Ni(001) on KCl(001) (rock salt structure); ML-r²SCAN+rVV10 (remark: this method failed a lab check); ideal work of separation 0.51 J m⁻²
Ni(001) in contact with NaF(110); ML-r²SCAN+rVV10 (remark: this method failed a lab check); ideal work of separation 0.76 J m⁻²
Ni(111) in contact with TaB(101); ML-r²SCAN+rVV10 (remark: this method failed a lab check); ideal work of separation 4.55 J m⁻²
Ir(001) in contact with ZrN(001); ML-r²SCAN+rVV10 (remark: this method failed a lab check); ideal work of separation 4.26 J m⁻²